Predictions of a model fitted to DFT for real and hypothetical materials (not simulated directly)

W54Al22As18Sb6 glass by ML-r2SCAN+rVV10 (remark: a learned potential made the glass) -> formation energy E_f 0.18 eV/atom
Co84W10Ta6 glass by ML-DFT-r2SCAN (remark: a learned potential made the glass) -> formation energy E_f 0.16 eV/atom
Ni62Ta20La18 glass by ML-DFT-r2SCAN (remark: a learned potential made the glass) -> formation energy E_f -0.14 eV/atom
amorphous Ge50Ni50 oxide by ML-r2SCAN+rVV10 (remark: a learned potential made the glass) -> formation energy E_f -1.69 eV/atom
In2O3–SiO2–Al2O3 glass (42 mol% In2O3, 47.3 mol% SiO2, 10.7 mol% Al2O3) by ML-r2SCAN+rVV10 (remark: a learned potential made the glass) -> formation energy E_f -2.37 eV/atom
amorphous Ga49H30Fe21 at 2.274 g/cm³ by ML-r2SCAN+rVV10 (remark: a learned potential made the glass) -> formation energy E_f 0.20 eV/atom
Ni83B14Si3 glass by ML-DFT-r2SCAN (remark: a learned potential made the glass) -> formation energy E_f -0.04 eV/atom
In2O3–ZnO–WO3–SnO2 glass (53.8 mol% In2O3, 20 mol% ZnO, 15.4 mol% WO3, 10.8 mol% SnO2) by ML-r2SCAN+rVV10 (remark: a learned potential made the glass) -> formation energy E_f -1.82 eV/atom
B0.47Al0.38Y0.15O1.15N0.24 glass by ML-r2SCAN+rVV10 (remark: a learned potential made the glass) -> formation energy E_f -2.69 eV/atom
C16H32N30Si22 glass (2.080 g/cc) by ML-r2SCAN+rVV10 (remark: a learned potential made the glass) -> formation energy E_f -0.50 eV/atom
amorphous B50Al28Mn22 oxide by ML-r2SCAN+rVV10 (remark: a learned potential made the glass) -> formation energy E_f -2.55 eV/atom
amorphous N50Co34B16 by ML-DFT-r2SCAN (remark: a learned potential made the glass) -> formation energy E_f -0.09 eV/atom
HfO2–Ta2O5–ZnO glass (80.7 mol% HfO2, 10.5 mol% Ta2O5, 8.8 mol% ZnO) by ML-r2SCAN+rVV10 (remark: a learned potential made the glass) -> formation energy E_f -3.47 eV/atom
ZnO–In2O3–Ga2O3–ZrO2 glass (63.4 mol% ZnO, 13.4 mol% In2O3, 8.5 mol% Ga2O3, 14.6 mol% ZrO2) by ML-r2SCAN+rVV10 (remark: a learned potential made the glass) -> formation energy E_f -1.98 eV/atom
Ti0.66Lu0.34O0.86N0.65 glass by ML-r2SCAN+rVV10 (remark: a learned potential made the glass) -> formation energy E_f -2.68 eV/atom
amorphous Sb35S39Te26 by ML-r2SCAN+rVV10 (remark: a learned potential made the glass) -> formation energy E_f -0.11 eV/atom
N7Si93 glass (1.890 g/cc) by ML-r2SCAN+rVV10 (remark: a learned potential made the glass) -> formation energy E_f 0.27 eV/atom
Al0.44Y0.21La0.18Si0.17O0.63N0.63 glass by ML-r2SCAN+rVV10 (remark: a learned potential made the glass) -> formation energy E_f -2.42 eV/atom
Si0.86Y0.14O1.68N0.17 glass by ML-r2SCAN+rVV10 (remark: a learned potential made the glass) -> formation energy E_f -2.87 eV/atom
Al2O3–Nb2O5–HfO2 glass (50.4 mol% Al2O3, 17.6 mol% Nb2O5, 31.9 mol% HfO2) by ML-r2SCAN+rVV10 (remark: a learned potential made the glass) -> formation energy E_f -3.24 eV/atom
SiO2–Sc2O3–GeO2 glass (79.3 mol% SiO2, 11.7 mol% Sc2O3, 8.9 mol% GeO2) by ML-r2SCAN+rVV10 (remark: a learned potential made the glass) -> formation energy E_f -3.00 eV/atom
Al93O7 glass (2.261 g/cc) by ML-r2SCAN+rVV10 (remark: a learned potential made the glass) -> formation energy E_f -0.17 eV/atom
amorphous Ta46Al41Sr13 oxide by ML-r2SCAN+rVV10 (remark: a learned potential made the glass) -> formation energy E_f -3.16 eV/atom
C71B22Mo7 glass (2.944 g/cc) by ML-r2SCAN+rVV10 (remark: a learned potential made the glass) -> formation energy E_f 0.50 eV/atom
amorphous Fe77B19C4 by ML-DFT-r2SCAN (remark: a learned potential made the glass) -> formation energy E_f 0.06 eV/atom
SnO2-TiO2 glass (molar ratio 79:21) by ML-r2SCAN+rVV10 (remark: a learned potential made the glass) -> formation energy E_f -2.06 eV/atom
amorphous Ca52Pb34Zr14 oxide by ML-r2SCAN+rVV10 (remark: a learned potential made the glass) -> formation energy E_f -2.62 eV/atom
HfO2–SiO2–P2O5 glass (47.6 mol% HfO2, 44.3 mol% SiO2, 8.1 mol% P2O5) by ML-r2SCAN+rVV10 (remark: a learned potential made the glass) -> formation energy E_f -3.18 eV/atom
amorphous Nb65B35 by ML-DFT-r2SCAN (remark: a learned potential made the glass) -> formation energy E_f -0.25 eV/atom
Te53Hf28Sb19 glass by ML-r2SCAN+rVV10 (remark: a learned potential made the glass) -> formation energy E_f -0.48 eV/atom
B2O3–ZnO–SiO2 glass (56.2 mol% B2O3, 34.4 mol% ZnO, 9.4 mol% SiO2) by ML-r2SCAN+rVV10 (remark: a learned potential made the glass) -> formation energy E_f -2.38 eV/atom
S59Zr41 glass by ML-r2SCAN+rVV10 (remark: a learned potential made the glass) -> formation energy E_f -1.67 eV/atom